| compound | theory | remark | ideal work of separation [J m-2] |
|---|---|---|---|
| Pt(001) deposited on KBr(110) | ML-r²SCAN+rVV10 | this method failed a lab check | 0.70 |
| Cu3Au(111) on Ga2O3(010) (β-gallia structure) | ML-r²SCAN+rVV10 | this method failed a lab check | 1.58 |